* AlSbO4 in P2/c, interstitial Fe: an ML model of the study of a defect (r2SCAN, against HSE06's band edges) (remark: further charges may be stable) ΔHf of the defect at EF = E_VBM + Eg/2 in its most favorable growth limit 1.4 eV
* La2GeSe4 in Fd-3m, Se vacancy, in the growth that favours it most: ML-r2SCAN+rVV10 with HSE06 band edges (remark: further charges may be stable) defect formation energy with EF halfway between the VBM and CBM 2.6 eV